Approximate values from a learned model (not simulated directly)

[ML-r2SCAN meta-GGA] trigonal AlCo2Zn9 (No. 164): wavelength of the reflectance dip = 512 nm
[ML-r2SCAN+rVV10] P-4m2 InGaSb2(100) [zincblende (110)] on P63mc ZnO(0001)A: shortest distance across the interface = 1.92 Å
[ML-r2SCAN meta-GGA] orthorhombic Ag4MgSc (No. 71): ε″ (interband, 0.75 eV) = 35.7
[ML-r2SCAN meta-GGA] cubic CoCuPdV (No. 216): crystal binding energy relative to isolated atoms = 4.39 eV per atom
[ML-r2SCAN meta-GGA] orthorhombic CuOsSi2Y2 (No. 38): widest gap in the phonon density of states = 54 1/cm
[ML-r2SCAN+rVV10] PbHfCl6 (R-3): ΔE to next CB = 0.02 eV
[ML-r2SCAN meta-GGA] tetragonal P3Rh4Sr (No. 123): ε″ (interband, 3 eV) = 10.9
[ML-GGA-PBEsol] cubic NiPd6S (No. 225): density of states at the Fermi energy = 1.27 per eV per atom